Surrogate-model predictions

monoclinic hafnium oxide (P21/c, No. 14), Ba_{Hf}-Be_{Hf} pair
functional: ML-HSE06
pair binding energy (n-type limit, EF = Ec, > 0 is attractive): 0.29 eV

3C-silicon carbide, W_{i} diffusion, q = +6
functional: ML-predicted HSE06
migration barrier: 3.75 eV